Formula & Space group & Theory & G [GPa] \\
\hline
palladium iridium germanide (PdIrGe) & Pnma, #62 & ML-r2SCAN meta-GGA & 50 \\
magnesium cadmium indium oxide (Mg2Cd2In2O7) & R3c, #161 & ML-r2SCAN+U & 52 \\